- ZrIrRu in Cmcm: ML-r2SCAN 66 component of the elastic stiffness tensor in Voigt notation 107.1 GPa
- Rh$_{7}$Sc$_{3}$As$_{4}$ in P2$_{1}$/c: ML-r2SCAN 66 component of the elastic stiffness tensor in Voigt notation 73.4 GPa